Machine-learning estimates, not calculations

{"formula": "R-3m Sb(01-15) on I41/a SrAu2O4(110)", "xc": "ML-predicted r2SCAN+rVV10", "remark": "this method failed a lab check: work of separation", "work of separation [J/m²]": 1.87}
{"formula": "Ti(0001) on TiC(001) (rock salt structure)", "xc": "ML-predicted r2SCAN+rVV10", "remark": "this method has passed no lab check, and failed one on pairs that react", "work of separation [J/m²]": 3.93}
{"formula": "cementite-type Cr3C(011) on top of cubic GeTe(100)", "xc": "ML-predicted r2SCAN+rVV10", "remark": "this method failed a lab check: work of separation", "work of separation [J/m²]": 3.03}
{"formula": "Al(111) on a CrB-structured NbB(010) substrate", "xc": "ML-predicted r2SCAN+rVV10", "remark": "this method has passed no lab check, and failed one on pairs that react", "work of separation [J/m²]": 3.55}
{"formula": "hexagonal TaB2(10-11) on top of hexagonal Tc(0001)", "xc": "ML-predicted r2SCAN+rVV10", "work of separation [J/m²]": 4.07}
{"formula": "orthorhombic MgB7(001) on top of hexagonal MoSe2(0001)", "xc": "ML-predicted r2SCAN+rVV10", "work of separation [J/m²]": 0.48}
{"formula": "Fd-3m ZnGa2O4(110) on F-43m BeS(110)", "xc": "ML-predicted r2SCAN+rVV10", "work of separation [J/m²]": 1.41}
{"formula": "monoclinic Ni3Sn4(001) on top of L12 ThRh3(100)", "xc": "ML-predicted r2SCAN+rVV10", "work of separation [J/m²]": 4.56}
{"formula": "rhombohedral RbSmO2(10-14) on top of cubic KMgF3(110)", "xc": "ML-predicted r2SCAN+rVV10", "work of separation [J/m²]": 0.61}
{"formula": "tetragonal MnAl(001) on top of rhombohedral BaSnF6(11-20)", "xc": "ML-predicted r2SCAN+rVV10", "remark": "this method failed a lab check: work of separation", "work of separation [J/m²]": 1.4}
{"formula": "rhombohedral Ti5Al2C3(0001) on top of trigonal Ni2In3(0001)", "xc": "ML-predicted r2SCAN+rVV10", "work of separation [J/m²]": 3.17}
{"formula": "tetragonal TaP(101) on top of defect chalcopyrite ZnIn2Se4(100)", "xc": "ML-predicted r2SCAN+rVV10", "remark": "this method failed a lab check: work of separation", "work of separation [J/m²]": 1.88}
{"formula": "Fm-3m HfN(100) on I41md NbAs(001)", "xc": "ML-predicted r2SCAN+rVV10", "work of separation [J/m²]": 2.9}
{"formula": "tetragonal MgSiAs2(001) on top of cubic CsBr(100)", "xc": "ML-predicted r2SCAN+rVV10", "work of separation [J/m²]": 0.8}
{"formula": "rhombohedral Bi2Te2S(0001) on top of tetragonal GeO2(100)", "xc": "ML-predicted r2SCAN+rVV10", "work of separation [J/m²]": 0.22}
{"formula": "P-4m2 InGaP2(100) [zincblende (110)] on I4/mmm Dy2O2Te(103)", "xc": "ML-predicted r2SCAN+rVV10", "work of separation [J/m²]": 0.76}
{"formula": "cubic Mo3Ge(100) on top of fcc Pd(100)", "xc": "ML-predicted r2SCAN+rVV10", "work of separation [J/m²]": 4.7}
{"formula": "monoclinic InTaO4(11-1) on top of tetragonal MnF2(110)", "xc": "ML-predicted r2SCAN+rVV10", "work of separation [J/m²]": 0.76}
{"formula": "wurtz-stannite Cu2ZnSiS4(010) on top of monoclinic As2Te3(001)", "xc": "ML-predicted r2SCAN+rVV10", "work of separation [J/m²]": 0.31}
{"formula": "tetragonal BaS3(001) on top of cubic Ca3SnO(100)", "xc": "ML-predicted r2SCAN+rVV10", "work of separation [J/m²]": 1.5}
{"formula": "hexagonal TaSi2(10-11) on top of tetragonal Co2B(101)", "xc": "ML-predicted r2SCAN+rVV10", "work of separation [J/m²]": 4.1}
{"formula": "cubic LaZn(110) on top of orthorhombic LiC(101)", "xc": "ML-predicted r2SCAN+rVV10", "remark": "this method failed a lab check: work of separation", "work of separation [J/m²]": 1.11}
{"formula": "SiO2(101) [P41212] on top of rhombohedral MgPdF6(0001)", "xc": "ML-predicted r2SCAN+rVV10", "work of separation [J/m²]": 1.15}
{"formula": "AgMg(110) on an A-type sesquioxide-structured La2O3(0001) substrate", "xc": "ML-predicted r2SCAN+rVV10", "remark": "this method failed a lab check: a work of adhesion's change between two substrates", "work of separation [J/m²]": 1.01}